Calculated results with some random noise added

## monoclinic hafnium(IV) oxide (No. 14), Li_i-Ti_Hf associate
approximate HSE results
binding energy E_b (energy released on pairing) for E_F = E_v + E_g/2: 0.53 eV